These calculated values have been blurred a little, so none is exact

Task: estimate the approximate HSE06 result for As on B's site next to Si on B's site in zinc-blende BAs.
Answer: energy lowering upon pairing, As_B(0) + Si_B(+1) + 2 e⁻ → As_B–Si_B(-1) 0.35 eV

Task: estimate the approximate HSE06 result for a nearest-neighbor pair of a F atom at an interstitial site and a Mg atom occupying a Si site in low quartz (SiO2) (remark: Mg_Si–F_i(-1) can rearrange into a lower defect; Mg_Si–F_i can rearrange into a lower defect; the host may rearrange around Mg_Si(0); F_i can rearrange into a lower defect).
Answer: defect-pair binding energy for Mg_Si(0) + F_i(-1) → Mg_Si–F_i(-1) 1.86 eV

Task: estimate the approximate HSE06 result for Mg at a site normally held by Al next to F at a site normally held by O in sapphire (Al2O3).
Answer: reaction energy gain for F_O(+1) + Mg_Al(-1) → F_O–Mg_Al(0) 0.89 eV

Task: estimate the approximate r2SCAN result for H migration by the interstitial mechanism in In2O3 (Ia-3) (bixbyite, charge +1).
Answer: kinetic barrier to long-range diffusion (in all three dimensions) 1.2 eV

Task: estimate the approximate HSE06 result for a complex of substitutional O on the C sublattice and O in place of one C atom in diamond.
Answer: binding energy of the neutral pair 4.94 eV

Q: What does approximate HSE06 give for a complex of C replacing a N atom and substitutional O on the N sublattice in beta-Si3N4?
A: The charge-conserving binding energy for C_N(+1) + O_N(+1) → C_N–O_N(+2) is -0.23 eV.

Q: What does approximate HSE06 give for the C_S substitutional defect and C substituting for S on neighbouring sites in 2H-MoS2?
A: The neutral complex dissociation energy is 0.59 eV.

Task: estimate the approximate HSE06 result for substitutional S on the O sublattice paired with a N atom at an interstitial site in monoclinic HfO2 (remark: S_O–N_i(-1) can rearrange into a lower defect; S_O–N_i(-3) may not be converged; S_O–N_i can rearrange into a lower defect; a level of S_O–N_i may be missing).
Answer: thermodynamic charge transition level (-1/-3) from the valence band 3.34 eV